# Machine-learning estimates for materials that may not exist (not calculations)

Cu2GeTe3(101) on top of Bi2O2Se(103) by ML-r2SCAN+rVV10 with HSE06 band edges (remark: this method failed a lab check) => electron barrier -0.40 eV
TaVO5 (space group P212121) by ML-r²SCAN (remark: without LO-TO splitting) => highest zone-center phonon frequency 1069 cm-1
La2Sc2Sn2O (space group I4/mmm) by ML-HSE06 => predicted band gap 0.00 eV
orthorhombic CePtAl (space group Pnma, no. 62) by ML-r²SCAN => formation energy -1.12 eV/atom
tetragonal La2PdZn3Al4 (space group P-4m2, no. 115) by ML-r²SCAN => shear modulus 45.0 GPa
monoclinic Rb2Mn2PtO6 (space group C2/m, no. 12) by ML-r²SCAN => mean electron effective mass 3.2 m_e
glassy Te17.5Al10.6B8.4O63.5 by ML-r²SCAN (remark: a learned potential made the glass) => static dielectric constant 11.2
rhombohedral Al4Ag4Te3Se3S2 (space group R-3m, no. 166) by ML-r2SCAN+rVV10 => mean lattice thermal conductivity with one isotope of each element at 300 K by the Boltzmann equation in r2SCAN 0.68 W/(m K)
tetragonal vanadyl phosphate(001) surface (space group P4/nmm, no. 129) by ML-r²SCAN => ionization energy 8.16 eV
hexagonal CeIBr (space group P63/mmc, no. 194) by ML-r2SCAN+rVV10 => shear modulus 10.8 GPa
6H-SiC(0001) contacted by ZrZn by ML-r2SCAN with HSE06 band edges (remark: this method failed a lab check) => electron barrier 0.96 eV
glassy Ta17.1Te10Bi4O68.8 by ML-r2SCAN with HSE06's shift (remark: a learned potential made the glass; this method failed a lab check) => predicted Tauc gap 4.06 eV
TiSi(001) on top of SrBi2Ta2O9(110) by ML-r2SCAN+rVV10 with HSE06 band edges (remark: this method failed a lab check) => electron barrier 0.28 eV
Cu2ZnGeSe2S2 (space group Pmn21), Zn vacancy, in the growth that favours it most by ML-r2SCAN with HSE06 band edges (remark: further charges may be stable) => formation energy with Fermi level in mid gap 0.80 eV
Pd(111)/HfO2(111) (baddeleyite type) interface by ML-r2SCAN+rVV10 with HSE06 band edges => electron barrier 2.46 eV
InP/In0.625Al0.375Sb on InSb(001) by ML-HSE06+SOC (remark: this method failed a lab check) => electron barrier from the first layer into the second 0.80 eV
triclinic C5H5BF3NO (space group P-1, no. 2) by ML-r2SCAN+rVV10 => hole mass 5.1 m_e
As2S11 (space group P1), Si on As's site, in the growth that favours it most by ML-r2SCAN+rVV10 with HSE06 band edges (remark: further charges may be stable) => formation energy with Fermi level in mid gap 1.39 eV
tetragonal Cs2Ni(CN)2 (space group P42/mnm, no. 136) by ML-r2SCAN+rVV10 => formation energy -0.26 eV/atom
Ir3Zr gate on a-SiO2 by ML-r²SCAN (remark: a learned potential made the glass; this method failed a lab check) => effective work function 4.28 eV
monolayer PtTe2 in contact with PdTe2 by ML-r2SCAN+rVV10 => unrelaxed work of separation 0.43 J/m²
orthorhombic AlVAg3Bi2O10 (space group Pmma, no. 51) by ML-r²SCAN => formation energy -1.41 eV/atom
a-SiO2/VO_x/a-HfO2 by ML-r²SCAN (remark: a learned potential made the glass; this method failed a lab check; the HfO2 is largely crystalline) => threshold shift -0.233 V
Th2Se5 (space group Pbcn), Te on Se's site, in the growth that favours it most by ML-r2SCAN with HSE06 band edges (remark: further charges may be stable) => formation energy with Fermi level in mid gap 0.52 eV